Estimates for ideal, clean interfaces

Pm-3m ZrRu(100) on Pnma GaO2H(100) / surrogate r2SCAN+rVV10 (remark: this method failed a lab check: work of separation) / interface separation energy: 2.7 J/m²
AgMg(110)/OsB2(110) / surrogate r2SCAN+rVV10 (remark: this method has passed no lab check, and failed one on pairs that react) / work of interfacial separation per unit area: 2.7 J/m²
Ti5Se4(110) [I4/m]/Co2AlSi2(11-20) [P-3m1] interface / surrogate r2SCAN+rVV10 / interface separation energy: 1.5 J/m²
Pt3Ge(101) [I4/mcm]/Bi2O3(010) [P2_1/c] interface / surrogate r2SCAN+rVV10 (remark: this method failed a lab check: work of separation) / interface separation energy: 0.7 J/m²
Ni(001)/V-ended VB2(0001) / surrogate r2SCAN+rVV10 (remark: this method has passed no lab check, and failed one on pairs that react) / work of interfacial separation per unit area: 5.7 J/m²
TaTe4(100) [P4/mcc]/Cu2GeSe3(010) [Cc] interface / surrogate r2SCAN+rVV10 (remark: this method failed a lab check: work of separation) / interface separation energy: 0.3 J/m²
CoGa3(100) [P4_2/mnm]/TiO2(100) [P4_2/mnm] interface / surrogate r2SCAN+rVV10 (remark: this method failed a lab check: work of separation) / interface separation energy: 1 J/m²
Ta(111) [Im-3m]/MgAu(100) [Pm-3m] interface / surrogate r2SCAN+rVV10 / interface separation energy: 3.5 J/m²
ScB12(110) [Fm-3m]/RuAl(110) [Pm-3m] interface / surrogate r2SCAN+rVV10 / interface separation energy: 4.8 J/m²
Ti3O(10-10) [P-31c]/Co2MnGe(111) [Fm-3m] interface / surrogate r2SCAN+rVV10 / interface separation energy: 4.5 J/m²
R-3m PtCoO2(01-12) on I41/amd YVO4(100) / surrogate r2SCAN+rVV10 (remark: this method failed a lab check: work of separation) / interface separation energy: 1.2 J/m²
ZrSe2(0001) [P-3m1]/Ca4P2O(001) [I4/mmm] interface / surrogate r2SCAN+rVV10 / interface separation energy: 0.6 J/m²